{"formula": "AgGa₅Se₄S₄", "sg": "P-42m", "xc": "ML-HSE06 hybrid DFT", "predicted band gap [eV]": 1.64}
{"formula": "largely disordered Al₃Cd on a-HfSiO₄, with 2 O/nm² at the interface", "xc": "ML-r2SCAN meta-GGA", "remark": "a learned potential made the glass; this method failed a lab check", "effective gate work function φm,eff [eV]": 3.87}